These calculated values have been blurred a little, so none is exact

[approximate HSE06] zinc-blende AlAs, interstitial Zr diffusion, 1+ charge state, unpaired electrons: 3 (remark: If the spin changes on the way, to 1 unpaired electrons, the barrier in r2SCAN could be as low as 1.82 eV): migration barrier (in all three dimensions) = 2.03 eV